Task: estimate the ML-r²SCAN with HSE06 band edges result for Sb on V's site in Zn4V2O9 in P21 (remark: further charges may be stable).
Answer: (0/-) thermodynamic transition level above the valence band edge 3.59 eV

Task: estimate the ML-DFT-HSE06 result for triclinic C6H12MnPt8O4 in P-1.
Answer: predicted VBM–CBM gap 0.77 eV

Q: What does ML-r²SCAN+rVV10 with HSE06 band edges give for Pnma NiSi(111) on I-42d CuGaTe2(110) (remark: this method failed a lab check)?
A: The electron injection barrier is 0.79 eV.

Task: estimate the ML-r²SCAN with HSE06's shift result for amorphous Hf94Ge6 oxide (remark: a learned potential made the glass; this method failed a lab check).
Answer: predicted Tauc band gap 5.40 eV